Estimated by a model fitted to DFT

- wurtzite GaN, Lu-on-Ga substitution immediately neighbouring Ga at an interstitial site: ML-HSE06 equilibrium binding energy at mid-gap 1.01 eV
- β-Ga2O3 in C2/m, Ti_Ga-Ni_i pair: ML-predicted HSE06 complex binding energy for total charge 0 0.15 eV
- zinc-blende InP in F-43m, Cl replacing a P atom paired with substitutional Zr on the In sublattice: surrogate HSE06 energy released by the reaction Cl_P(+2) + Zr_In(+1) → Cl_P–Zr_In(+3) -0.67 eV
- fcc Al, vacancy-mediated Ni_Al (V_Al partner): ML-estimated r2SCAN energy barrier for diffusion (excluding formation) 0.9 eV